Approximate values from a learned model

Calculations on the Mo2C–Ga2AsSb(001) interface with ML-DFT (r2SCAN) yield an interface energy of 1.55 J m⁻².
With ML-DFT (r2SCAN), we obtain for the LaIr5–BP(110) interface an interface energy of 0.32 J m⁻².
Calculations on the Nb3Pb–AlP(001) interface with ML-DFT (r2SCAN) yield an interface energy of 0.63 J m⁻².
Calculations on the Hf3Rh5–AlN(000-1) interface with ML-DFT (r2SCAN) yield an interface energy of 2.29 J m⁻².